Estimates for ideal, clean interfaces

formula; method; remark; result
WN(0001) on top of In6WO12(0001); ML-predicted r2SCAN+rVV10; this method failed a lab check: work of separation; work of separation per unit area 2.8 J/m2
ThSe(100) on top of ScAl3(111); ML-predicted r2SCAN+rVV10; -; work of separation per unit area 1.5 J/m2
VIr3(100) on top of Ta3N5(110); ML-predicted r2SCAN+rVV10; this method failed a lab check: work of separation; work of separation per unit area 3.4 J/m2
Fm-3m Na2O(110) on P21/c La2Si2O7(011); ML-predicted r2SCAN+rVV10; -; work of separation per unit area 1.4 J/m2
Ca(111) on top of AgAlSe2(110); ML-predicted r2SCAN+rVV10; this method failed a lab check: work of separation; work of separation per unit area 1.5 J/m2
Al(111)/fluorite-structured NiSi2(110) interface; ML-predicted r2SCAN+rVV10; this method has passed no lab check, and failed one on pairs that react; interface separation energy 2 J/m2
ScGe(111) on top of Cu(111); ML-predicted r2SCAN+rVV10; -; work of separation per unit area 2.5 J/m2
V3Ge(110) on top of Sc5Ge3(10-10); ML-predicted r2SCAN+rVV10; -; work of separation per unit area 3.6 J/m2
AuZn(110) on top of Pt2Si(101); ML-predicted r2SCAN+rVV10; -; work of separation per unit area 2.5 J/m2
AlP(110) on top of ZnRh2O4(111); ML-predicted r2SCAN+rVV10; -; work of separation per unit area 1.9 J/m2
Nb6C5(110) on top of MgAg(110); ML-predicted r2SCAN+rVV10; -; work of separation per unit area 2.5 J/m2
InGaO3(11-20) on top of Ga4GeO8(001); ML-predicted r2SCAN+rVV10; -; work of separation per unit area 1.4 J/m2
F-43m BeS(110) on C2/m BiSe2(100); ML-predicted r2SCAN+rVV10; -; work of separation per unit area 0.5 J/m2
AlInAs2(001) [zincblende (100)] on top of tetragonal BaTiO3(100); ML-predicted r2SCAN+rVV10; -; work of separation per unit area 1.2 J/m2
CsICl2(10-11) on top of Cu2O(110); ML-predicted r2SCAN+rVV10; -; work of separation per unit area 1.2 J/m2
Nb(110)/SiC(110) (zinc blende type) interface; ML-predicted r2SCAN+rVV10; this method failed its lab check; interface separation energy 3.9 J/m2